# Output of a DFT surrogate for known or invented materials (not calculations)

Formula, Space group, Functional, "Predicted smallest direct band-gap energy Eg,dir [eV]"
C11H7ClFV3O, Cc, ML-r²SCAN+rVV10, 1.24
Ag2BeSiK4, I-42m, ML-r²SCAN, 0.78